These calculated values have been blurred a little, so none is exact.

According to approximate r²SCAN+rVV10 with HSE06 band edges, the conduction band step from the bottom layer to the top layer for Bi2Te2Se on SnS equals -1.56 eV.
System: a solid solution of ruthenium in silver at a temperature of 450 K; functional: approximate DFT-r2SCAN; most negative segregation energy: about 0.29 eV.
Within approximate r²SCAN+rVV10 with HSE06 band edges, the valence band step from the substrate to the film for C2/c Nb2O5(100) on Fm-3m Rb2O(111) comes to about -2.69 eV.
In the case of Sc on Mg's site next to interstitial H in MgO (Fm-3m), the metastable transition level ε(+1/0) measured down from the CBM from approximate DFT-HSE06 is 3.31 eV.
The approximate r²SCAN+rVV10 prediction for the W_sep of P21/m TaSe3(001) on P4132 Mo3Al2C(110) is about 2.1 J/m².
For the (Ta_{Zr}–C_{O}) defect complex in baddeleyite (zirconium dioxide), we find the approximate DFT-HSE06 E_b for neutral pair from neutral constituents (> 0 is attractive) to be 2.1 eV.
Within approximate HSE06 + SOC, the valence band step from the second layer to the first layer for the Hg0.125Zn0.875Se0.625Te0.375–In0.0625Al0.1875Ga0.75As0.375P0.0625Sb0.5625 heterointerface, (110) orientation, at the in-plane lattice constant of InP comes to -0.8 eV.
Estimated work of adhesion W_adh for rigid separation for the BiOCl monolayer/Rh (111) interface (approximate r²SCAN+rVV10): 0.76 J/m².
The approximate DFT-HSE06 prediction for the E_b for neutral pair from neutral constituents (> 0 is attractive) of the (Y_{Sn}–N_{O}) defect complex in alpha-stannous oxide (P4/nmm) (remark: N_O–Y_Sn(0) has rearranged away from the named sites) is 0.7 eV.
Property: conduction band step from the first layer to the second layer; system: the Zn0.75Cd0.25S0.75Te0.25–Zn0.5625Mg0.4375S0.25Se0.75 heterointerface, (001) orientation, at the in-plane lattice constant of GaAs; approximate HSE06 + SOC value: about 0.4 eV.
Evaluating the conduction band step from the first layer to the second layer for β-Al0.25Ga1.75O3/β-Al1.25In0.5Ga0.25O3 on β-In0.25Ga1.75O3(001) with approximate dielectric-dependent hybrid + SOC gives about 0.48 eV.
For the (In_{Hf}–C_{O}) defect complex in baddeleyite-type hafnia, approximate DFT-HSE06 gives the metastable transition level ε(−2/−3) measured down from the CBM as about 2.76 eV.
The approximate PBE0 prediction for the E_b for Be_{Al}[−1] + V_{Al}[−2] ⇌ (Be_{Al}-V_{Al})[−3] (> 0 is attractive) of the (V_{Al}–Be_{Al}) defect complex in w-aluminum nitride (remark: Be_Al–v_Al can rearrange into a lower defect; v_Al can rearrange into a lower defect) is -0.55 eV.
Method: approximate r²SCAN (VASP, relaxed); property: segregation energy with respect to a bulk site; structure: a-Ti0.50Si0.50/Si (contact sample 11, dopant: Al_Si, plane 4, site 1, NN: 4 Si); value: -0.8 eV.
The entry for the (Y_{Hf}–Sr_{Hf}) defect complex in HfO2 (hafnia) (Pca2_1) (remark: the host may rearrange around Sr_Hf–Y_Hf(+2); the host may rearrange around Sr_Hf–Y_Hf(+1)) records the approximate DFT-HSE06 transition level ε(+2/+1) measured from the VBM as about -0.11 eV.
